Rough figures, taken from calculations and perturbed at random.

When the C–Ca complex (C_O–Ca_Zr) in monoclinic O2Zr (No. 14) is treated with approximate r2SCAN, the transition level above valence band (-2/-4) is about 3.4 eV.
Estimated transition level above valence band (-1/-2) for the F–Zr complex (F_O–Zr_Al) in sapphire (Al2O3) (approximate r2SCAN): 7.3 eV.
If you need the transition level above valence band (+1/0) for the N–Y complex (N_O–Y_Hf) in ferroelectric orthorhombic HfO2, approximate HSE06 gives 2.10 eV.
The approximate r2SCAN prediction for the transition level above valence band (0/-2) of the Al–F complex (Al_Si–F_i) in 4H-CSi is 0.75 eV.
The transition level above valence band (0/-1) that approximate PBE0 assigns to the Ca–N complex (Ca_Al–N_O) in alpha-Al2O3 (No. 167) is 2.8 eV.
Entry for the B–vacancy complex (B_Ga–V_Ga) in α-GaN (remark: B_Ga–v_Ga can rearrange into a lower defect): approximate r2SCAN transition level above valence band (-2/-3) = 2.20 eV.
The approximate HSE06 data give the transition level above valence band (+3/+2) for the F–vacancy complex (F_O–V_O) in monoclinic HfO2 (No. 14) as about 3.34 eV.
For reference, the approximate r2SCAN transition level above valence band (-3/-5) for F on O's site next to Si on Hf's site in HfZrO4 (Pc, an ordered alloy) (remark: some electrons of F_O–Si_Hf(-3) may be the host's own; some electrons of F_O–Si_Hf(-5) may be the host's own; F_O–Si_Hf(-5) may not be converged) is about 4.42 eV.
If approximate PBE0 is used for the F–Si complex (F_O–Si_Hf) in ferroelectric orthorhombic HfO2 (remark: some electrons of F_O–Si_Hf(-3) may be the host's own; some electrons of F_O–Si_Hf(-5) may be the host's own; F_O–Si_Hf(-5) may not be converged; the host may rearrange around F_O–Si_Hf(-5)), the resulting transition level above valence band (-3/-5) is 5.9 eV.
For the transition level above valence band (+4/+3) for the In–N complex (In_Sn–N_O) in rutile O2Sn (remark: In_Sn–N_O(+4) may not be converged), the approximate HSE06 value is 1.04 eV.
Entry for the Si–Ti complex (Si_N–Ti_Si) in beta-N4Si3 (remark: some electrons of Si_N–Ti_Si(-3) may be the host's own): approximate PBE0 transition level above valence band (-2/-3) = about 5.95 eV.
When C on O's site next to a vacancy of O in HfO2 (Pca21) is treated with approximate r2SCAN, the transition level above valence band (+3/+2) is about 1.41 eV.
Approximate HSE06 transition level above valence band (0/-1) for B on Si's site next to interstitial O in beta-Si3N4 (P63/m) (remark: B_Si–O_i(0) can rearrange into a lower defect; B_Si–O_i can rearrange into a lower defect): 1.0 eV.
If approximate r2SCAN is used for Ti on Zr's site next to a vacancy of O in monoclinic ZrO2 (P21/c), the resulting transition level above valence band (+3/+2) is -0.24 eV.
The approximate r2SCAN functional places the transition level above valence band (+1/0) for the La–N complex (La_Zr–N_O) in m-O2Zr at 1.02 eV.
The table lists the approximate HSE06 transition level above valence band (-3/-5) for the P–vacancy complex (P_Si–V_Si) in beta-N4Si3 (remark: P_Si–v_Si(-5) may not be converged; P_Si–v_Si can rearrange into a lower defect) as 5.48 eV.
Q: What is the approximate HSE06 transition level above valence band (-1/-2) for the Ge–vacancy complex (Ge_Si–V_O) in alpha-quartz O2Si (No. 154) (remark: the host may rearrange around Ge_Si–v_O(-2))? A: 7.1 eV.
The transition level above valence band (-2/-3) for a zinc divacancy (V_Zn–V_Zn) in zinc blende SZn (No. 216) (remark: v_Zn–v_Zn can rearrange into a lower defect), according to approximate r2SCAN, is about 0.9 eV.
